Approximate values from a learned model for real and hypothetical materials (not first-principles results)

Calculations on hexagonal NbN(101̄1) deposited on BP(110) with ML-r²SCAN+rVV10 (remark: this method failed a lab check) yield a work of separation of 3.26 J/m². Calculations on Fm-3m ErSb(100) on P-6m2 TaN(11-20) with ML-r²SCAN+rVV10 (remark: this method failed a lab check) yield a work of separation of 2.25 J/m². With ML-r²SCAN+rVV10, we obtain for Fm-3m NaI(110) on P63/mmc WSe2(0001) (remark: this method failed a lab check) a work of separation of 0.20 J/m². Calculations on Ir₂P(100) deposited on InGaP₂(001) [zincblende (100)] with ML-r²SCAN+rVV10 (remark: this method failed a lab check) yield a work of separation of 3.60 J/m². With ML-r²SCAN+rVV10, we obtain for In(101) deposited on SrMoO₄(001), fit 2 (remark: this method failed a lab check) a work of separation of 0.36 J/m². Calculations on AlInP₂(112) [zincblende (110)] deposited on hexagonal CdSe(112̄0) with ML-r²SCAN+rVV10 (remark: this method failed a lab check) yield a work of separation of 0.75 J/m². Calculations on KTaO₃(100) deposited on ZnSiN₂(010), fit 2 with ML-r²SCAN+rVV10 (remark: this method failed a lab check) yield a work of separation of 1.03 J/m². Calculations on MnGa(001) deposited on Ta₃N₅(110) with ML-r²SCAN+rVV10 (remark: this method failed a lab check) yield a work of separation of 2.40 J/m².